The following values are all machine-learning estimates of the named functional's results, rather than calculations or measurements. Some random noise has been added.

For Zn-site B neighboring Zn-site Co in zinc telluride (ZnTe), ML-HSE06 gives the binding energy (positive if they attract) (between neutral defects) as 0.7 eV.
Checked the ML-HSE06 binding energy (positive if they attract) (between neutral defects) for Ge on Zn's site next to interstitial W in InGaZnO4 (P2/m, an ordered alloy) and got about -0.3 eV.
The value we adopt for the ML-HSE06 binding energy (positive if they attract) (between neutral defects) of a defect pair of a vacancy on the Si sublattice and Hf replacing Si in Si2N2O (Cmc21) is 3.2 eV.
Note on one Mg atom in place of a host Mo atom in the first coordination shell of Pd on the Mo sublattice in 1L-MoSe₂: pairing energy (isolated neutral defects minus neutral pair, positive if bound) with ML-HSE06 is 1.2 eV.
Turning to the Pd_i–C_S pair in zinc-blende ZnS, the ML-HSE06 pairing energy (neutral pair from neutral constituents, positive if bound) amounts to 3.3 eV.
Note on As on Zn's site next to Si on Se's site in zinc-blende ZnSe (F-43m): pairing energy (energy cost of separating the pair) for neutral defects with ML-HSE06 is 3.07 eV.
For the binding energy Eb (neutral defects, positive if bound) for an interstitial silver atom neighboring substitutional lanthanum on the gallium site in wurtzite GaN (P6_3mc), the ML-HSE06 value is 0.66 eV.
For Si at the Ge position next to Si at the Ge position in α-quartz GeO2, the pairing energy (> 0 is attractive) for neutral defects expected from ML-HSE06 is about 0.7 eV.
